Machine-learning estimates, not calculations

## loellingite FeAs2(010)/cubic RbGeI3(110) interface
estimated r2SCAN+rVV10 results
work of separation per unit area: 0.46 J m⁻²